Surrogate-model predictions

## bct In(110)/hexagonal MnTe(10-10) interface
estimated r²SCAN+rVV10 results
remark: this method failed a lab check: work of separation
work of separation: 0.58 J/m²

## trigonal MgCl2(0001)/tetragonal HgCdTe2(112) [zincblende (110)] interface
estimated r²SCAN+rVV10 results
work of separation: 0.16 J/m²

## orthorhombic Cu2GeTe3(010)/pyrochlore Bi2Ru2O7(110) interface
estimated r²SCAN+rVV10 results
work of separation: 0.81 J/m²

## cubic Cu3Au(111)/marcasite-type NiSb2(101) interface
estimated r²SCAN+rVV10 results
work of separation: 1.85 J/m²

## tetragonal CoPt(100)/β-ThCl4(101) interface
estimated r²SCAN+rVV10 results
remark: this method failed a lab check: work of separation
work of separation: 1.08 J/m²

## hexagonal Na3As(0001)/chalcopyrite CaGeN2(110) interface
estimated r²SCAN+rVV10 results
work of separation: 0.57 J/m²

## face-centered cubic Pt(100)/tetragonal BaNb4O6(001) interface
estimated r²SCAN+rVV10 results
work of separation: 2.31 J/m²

## orthorhombic NiGe(011)/rhombohedral MgCN2(01-12) interface
estimated r²SCAN+rVV10 results
remark: this method failed a lab check: work of separation
work of separation: 0.53 J/m²

## Ni(111) on a PtSi(011) (MnP type) substrate
estimated r²SCAN+rVV10 results
remark: this method has passed no lab check, and failed one on pairs that react
work of separation: 3.57 J/m²

## orthorhombic Fe3Al2Si4(010)/orthorhombic FeAl6(100) interface
estimated r²SCAN+rVV10 results
work of separation: 2.89 J/m²

## hexagonal K3P(0001)/cubic ZrO2(111) interface
estimated r²SCAN+rVV10 results
work of separation: 0.45 J/m²

## P63/mmc WSe2(0001) on C2/c Ba2ZnO3(001)
estimated r²SCAN+rVV10 results
work of separation: 0.39 J/m²

## Cmcm YGe3(010) on R32 Ni3S2(10-11)
estimated r²SCAN+rVV10 results
work of separation: 2.51 J/m²

## P-62m Pt2Ge(11-21) on Pnma TiB(101)
estimated r²SCAN+rVV10 results
work of separation: 4.76 J/m²

## trigonal CaZn2P2(10-11)/hexagonal GaN(11-20) interface
estimated r²SCAN+rVV10 results
work of separation: 1.13 J/m²

## D03-ordered Fe3Al(111)/orthorhombic CaAg(001) interface
estimated r²SCAN+rVV10 results
work of separation: 2.27 J/m²